Surrogate-model predictions

| formula | method | remark | work of separation [J/m²] |
|---|---|---|---|
| IrO2(100) (P42/mnm)/RbCl(100) (Fm-3m) | ML-estimated r²SCAN+rVV10 | this method failed a lab check: work of separation | 0.62 |
| Au(100) (Fm-3m)/MgGeP2(101) (I-42d) | ML-estimated r²SCAN+rVV10 | this method failed a lab check: work of separation | 1.74 |
| VRh3(111) (Pm-3m)/CdBr2(0001) (P63mc) [4H polytype] | ML-estimated r²SCAN+rVV10 | this method failed a lab check: work of separation | 0.47 |
| BP(111)B (F-43m)/MoS2(0001) (P63/mmc) | ML-estimated r²SCAN+rVV10 | - | 0.47 |
| CoAl(100) (Pm-3m)/ScRh3(100) (Pm-3m) | ML-estimated r²SCAN+rVV10 | - | 6.2 |
| Ni2Si(001) (Pnma)/TaO2(100) (P42/mnm) | ML-estimated r²SCAN+rVV10 | - | 1.98 |
| BeO(10-10) (P63mc)/TlBiS2(10-14) (R-3m) | ML-estimated r²SCAN+rVV10 | - | 0.81 |
| RbTbS2(0001) (R-3m)/NaBr(110) (Fm-3m) | ML-estimated r²SCAN+rVV10 | - | 0.19 |
| RbBr(100) (Fm-3m)/SrS(100) (Fm-3m) | ML-estimated r²SCAN+rVV10 | - | 0.24 |
| CoGa3(100) (P42/mnm)/CeO2(111) (Fm-3m) | ML-estimated r²SCAN+rVV10 | this method failed a lab check: work of separation | 1.28 |
| VB(010) (Cmcm)/Y3Ge5(001) (Fdd2) | ML-estimated r²SCAN+rVV10 | - | 4.8 |
| ZnSnAs2(110) (I-42d)/Ag3PO4(110) (P-43n) | ML-estimated r²SCAN+rVV10 | - | 1.05 |
| Mg(0001) on a CoSi(001) substrate | ML-estimated r²SCAN+rVV10 | this method has passed no lab check, and failed one on pairs that react | 2.24 |
| BeF2(10-10) (P3121)/MgWO4(010) (P2/c) | ML-estimated r²SCAN+rVV10 | - | 1.3 |
| Zr(0001) on an Y-terminated YB2(11−21) substrate | ML-estimated r²SCAN+rVV10 | this method has passed no lab check, and failed one on pairs that react | 2.49 |
| ZnS(110) (F-43m)/Te2O5(001) (P21) | ML-estimated r²SCAN+rVV10 | - | 0.81 |
| Ta4N5(100) (I4/m)/Cr(100) (Im-3m) | ML-estimated r²SCAN+rVV10 | - | 3.04 |
| CuAu3(100) (Pm-3m)/LaBi(100) (Fm-3m) | ML-estimated r²SCAN+rVV10 | - | 1.82 |
| Ta2B(001) (I4/mcm)/ZrN(100) (Fm-3m) | ML-estimated r²SCAN+rVV10 | - | 2.84 |
| Ti4O5(001) (I4/m)/Zr2Si(001) (I4/mcm) | ML-estimated r²SCAN+rVV10 | - | 3.29 |
| YB4(100) (P4/mbm)/Mo2C(101) (Pbcn) | ML-estimated r²SCAN+rVV10 | - | 3.8 |
| Cr5B3(112) (I4/mcm)/CaAg(010) (Cmcm) | ML-estimated r²SCAN+rVV10 | - | 2.37 |
| HfRu(110) (Pm-3m)/NdPt2(110) (Fd-3m) | ML-estimated r²SCAN+rVV10 | - | 3.66 |
| HfIr3(100) (Pm-3m)/TeO2(100) (P41212) | ML-estimated r²SCAN+rVV10 | this method failed a lab check: work of separation | 3.07 |
| Pm-3m TaIr3(111) on I4/mmm Gd2BiO2(001) | ML-estimated r²SCAN+rVV10 | - | 3.4 |
| R-3m NaInSe2(10-14) on Fd-3m Mg2GeO4(110) | ML-estimated r²SCAN+rVV10 | - | 1.09 |
| Ag2F(01-11) (P-3m1)/CdCl2(0001) (R-3m) | ML-estimated r²SCAN+rVV10 | this method failed a lab check: work of separation | 0.41 |
| SiC2N4(111) (Pn-3m)/SnS2(0001) (P-3m1) | ML-estimated r²SCAN+rVV10 | - | 0.37 |
| Ni3Ge(110) (Pm-3m)/TiGe2(010) (Fddd) | ML-estimated r²SCAN+rVV10 | - | 3.78 |
| Rh(111) (Fm-3m)/MgV2O6(10-1) (C2/m) | ML-estimated r²SCAN+rVV10 | this method failed a lab check: work of separation | 1.22 |
| Zr3Te(101) (I-4)/Au(111) (Fm-3m) | ML-estimated r²SCAN+rVV10 | - | 2.9 |
| IrSi(011) (Pnma)/TmAu(100) (Pm-3m) | ML-estimated r²SCAN+rVV10 | - | 3.66 |